Approximate values from a learned model for materials that may not exist

* monolayer GaSe on Os(0001): ML-r2SCAN+rVV10 with HSE06 band edges (remark: this method failed a lab check) n-SBH 0.9 eV
* Hf<sub>2</sub>BC<sub>2</sub> in #139: ML-r2SCAN electron-phonon resistivity at 300 K 15 micro-ohm cm
* Sr8MgAl4 in C2/m: ML-r2SCAN plasma frequency 1.8 eV
* Ta<sub>2</sub>CoNiSbAs in #189: ML-r2SCAN bulk modulus K 193 GPa
* Y<sub>2</sub>Ru<sub>2</sub>Zn<sub>2</sub>C in #12: ML-r2SCAN ΔH<sub>f</sub> -0.4 eV atom⁻¹
* Hf<sub>3</sub>Zn<sub>2</sub>N in #227, (100) surface: ML-RPBE E<sub>ads</sub>(H) from RPBE -1.0 eV
* Sr2RuMoO6 in C2/m: ML-r2SCAN+U and HSE06 total (electronic + ionic) dielectric constant 25
* LaAsO4 in P21/c: ML-r2SCAN high-frequency dielectric constant ε<sub>∞</sub> 3.6
* orthorhombic perovskite-type SrHfO<sub>3</sub> (001)/W (110) interface: ML-r2SCAN+rVV10 with HSE06 band edges n-SBH 1.5 eV
* RbGaSe3 in R-3: ML-r2SCAN+rVV10 bulk modulus K 18 GPa
* MnZrO<sub>2</sub> in #166, (01-12) surface: ML-r2SCAN vacuum work function 3.1 eV
* a-SiO<sub>2</sub>/(Na,P)O<sub>x</sub>/a-HfO<sub>2</sub> (Na:P = 75:25 in the interlayer): ML-r2SCAN (remark: a learned potential made the glass; this method failed a lab check; the HfO2 is largely crystalline) ΔV<sub>T</sub> -1.28 V
* film of tetragonal YSi<sub>2</sub> (001) on cubic SiC<sub>2</sub>N<sub>4</sub> (110): ML-r2SCAN+rVV10 with HSE06 band edges (remark: this method failed a lab check) n-SBH 2.7 eV
* HfO<sub>2</sub> (111) (baddeleyite type)/Tl (0001) interface: ML-r2SCAN+rVV10 with HSE06 band edges n-SBH 1.3 eV
* Cs<sub>3</sub>CuBr<sub>5</sub> in #72: ML-r2SCAN+rVV10 ΔH<sub>f</sub> -1.5 eV atom⁻¹
* In2Te2S in Cc: ML-r2SCAN+rVV10 isotope-pure κ<sub>ph</sub> at T = 300 K, averaged over directions (BTE, r2SCAN) 1.9 W m-1 K-1
* ZnSe in #186, (21-30) surface, from the bulk band edges: ML-r2SCAN VBM depth below vacuum 6.0 eV
* NaPt<sub>3</sub>B in #191, (0001) surface: ML-r2SCAN vacuum work function 3.9 eV
* CaSi contact on O-terminated diamond (110): ML-r2SCAN areal energy density of the interface -2.8 J m-2
* Y<sub>2</sub>Ga<sub>4</sub>PtSi<sub>3</sub> in #115: ML-r2SCAN G 26 GPa
* Fe6AlGe in P4/mmm, (103) surface: ML-RPBE E<sub>ads</sub>(N) from RPBE -0.7 eV
* Pd contact on AlN (0001): ML-r2SCAN with HSE06 band edges (remark: this method failed a lab check) n-SBH 3.1 eV
* CrB-type TaB (111)/Pb (111) interface: ML-r2SCAN+rVV10 (remark: this method failed a lab check) ideal work of separation 1.8 J m-2
* ordered ZnTe<sub>0.75</sub>S<sub>0.25</sub> in #160, (11-20) surface: ML-r2SCAN VBM depth below vacuum 5.5 eV
* amorphous niobium barium oxide (Ba/(Nb+Ba) = 0.23): ML-r2SCAN (remark: a learned potential made the glass) static dielectric constant 20
* HoPdGa in #62: ML-r2SCAN electron-phonon resistivity at 300 K 40 micro-ohm cm
* a-Al-Sr-Si-O-N (cation ratio Al:Sr:Si = 72:17:11, N/(N+O) = 0.5): ML-r2SCAN (remark: a learned potential made the glass) static dielectric constant 10
* ScBiAl<sub>2</sub>O<sub>6</sub> in #33, (112) surface: ML-r2SCAN surface formation energy 1.3 J m-2
* Cu<sub>5</sub>Zn<sub>4</sub>Al in #123, (212) surface: ML-r2SCAN surface formation energy 1.4 J m-2
* orthorhombic Cu<sub>3</sub>Sn (001) on a tetragonal WO<sub>3</sub> (001) substrate: ML-r2SCAN+rVV10 (remark: this method failed a lab check) ideal work of separation 0.7 J m-2
* Ba<sub>2</sub>GeTe<sub>3</sub> in #15, (20-1) surface: ML-BEEF-vdW, on RPBE's structures BEEF-vdW sulfur adsorption energy E<sub>ads</sub> -0.1 eV
* MnBPO4(OH)2 in P3221: ML-r2SCAN+U ΔH<sub>f</sub> -2.2 eV atom⁻¹